Machine-learning estimates, not calculations

## NbAs(101) [I41md] on top of TiN(100) [Fm-3m]
surrogate r²SCAN+rVV10 results
work of separation: 1.54 J/m²

## AlN(10-10) [P63mc] on top of RuAl2(101) [Fddd]
surrogate r²SCAN+rVV10 results
work of separation: 2.12 J/m²

## Ba3SnO(100) [Pm-3m] on top of InNbO4(110) [P2/c]
surrogate r²SCAN+rVV10 results
remark: this method failed a lab check: work of separation
work of separation: 2.47 J/m²

## P42/mnm MnF2(100) on I4/mmm Ca4Sb2O(001)
surrogate r²SCAN+rVV10 results
work of separation: 0.89 J/m²

## Sn(101) [I41/amd] on top of Nb2C(201) [Pnma]
surrogate r²SCAN+rVV10 results
work of separation: 2.85 J/m²

## YMg(100) [Pm-3m] on top of ZnCr2O4(100) [Fd-3m]
surrogate r²SCAN+rVV10 results
remark: this method failed a lab check: work of separation
work of separation: 4.05 J/m²

## Hf(10-10) [P63/mmc] on top of CuMnAs(100) [P4/nmm]
surrogate r²SCAN+rVV10 results
work of separation: 3.19 J/m²

## HfS2(0001) [P-3m1] on top of KAgO(110) [I4/mmm]
surrogate r²SCAN+rVV10 results
work of separation: 0.39 J/m²

## film of Rh(001) on Ca-ended CaZrO3(010)
surrogate r²SCAN+rVV10 results
remark: this method failed a lab check: a work of adhesion's change between two substrates
work of separation: 1.45 J/m²

## YB2(11-20) [P6/mmm] on top of ZrTe(10-10) [P-6m2]
surrogate r²SCAN+rVV10 results
work of separation: 1.23 J/m²

## TbZn(111) [Pm-3m] on top of RuAl2(111) [Fddd]
surrogate r²SCAN+rVV10 results
remark: this method failed a lab check: work of separation
work of separation: 2.79 J/m²

## P6/mmm LaGa2(0001) on Pnma TiSi(001)
surrogate r²SCAN+rVV10 results
work of separation: 2.3 J/m²